Machine-learning estimates, not calculations

Crystal	Symmetry	Case	Theory	Remark	Result
zircon-type HfSiO4	-	Zn on Si's site next to Zn on Si's site	estimated HSE06	-	pair binding energy (Zn_Si(+1) + Zn_Si(+1) → Zn_Si–Zn_Si(+2)) 0.5 eV
3C-SiC	-	Ru on C moving with a neighbouring V_C [-1]	ML-estimated r2SCAN	-	long-range migration barrier 4.8 eV
InGaZnO4	P2/m	W on Zn's site next to interstitial H, an ordered alloy	ML-estimated HSE06	-	complex binding energy for total charge +4 -0.83 eV
zinc-blende ZnSe	F-43m	one Si atom in place of a host Zn atom directly beside an interstitial Mn atom	ML-predicted HSE06	-	energy released by the reaction Si_Zn(0) + Mn_i(0) → Si_Zn–Mn_i(0) 0.98 eV
B4 ZnO	-	nearest-neighbour configuration of the Zr_Zn substitutional defect and an interstitial C atom	estimated HSE06	-	complex binding energy with E_F at the valence band's top -1.81 eV
cubic BN	-	Y substituting for B adjacent to substitutional C on the N site	ML-predicted HSE06	-	E_B (neutral) 0.69 eV
diamond cubic Si	Fd-3m	Cr_Si-Cu_i complex	ML-estimated HSE06	-	binding energy (positive if they attract) (Cr_Si(0) + Cu_i(+1) → Cr_Si–Cu_i(+1)) 0.5 eV
cubic GaAs	-	S_As substitution paired with a manganese atom at an interstitial site	ML-predicted HSE06	shallow levels aren't counted	E(+1/0) − E_VBM 1.18 eV
wurtzite AlN	-	S in place of one N atom beside La replacing an Al atom	surrogate HSE06	-	association energy for La_Al(0) + S_N(+1) → La_Al–S_N(+1) 0.05 eV
zinc-blende SiGe	F-43m	C_Ge-P_Si complex, an ordered alloy	estimated HSE06	shallow levels aren't counted	ε(+1/0) above the valence band maximum 0.67 eV
2H-WSe2	P63/mmc	Be on the W sublattice adjacent to substitutional Si on the W site	ML-estimated HSE06	-	neutral-state association energy 0.62 eV
ZrSiO4	-	Zn_int with charge 0, zircon-type	ML-HSE06	-	rate-limiting migration barrier 0.39 eV
low quartz (SiO2)	-	As_O substitution next to an O_i interstitial	estimated HSE06	-	defect-pair binding energy for As_O(-1) + O_i(0) → As_O–O_i(-1) 3.5 eV
wurtzite BeO	-	Se_O bound to a nearest-neighbour O vacancy in the +2 charge state	ML-predicted r2SCAN	-	long-range migration barrier 3.05 eV
LiTaO3	R3c	interstitially diffusing Au in charge state -1, rhombohedral	surrogate r2SCAN	-	migration barrier 0.96 eV
ZrO2	P42/nmc	diffusing Fe interstitials with charge +2, tetragonal	surrogate r2SCAN	-	kinetic barrier to long-range diffusion 2.31 eV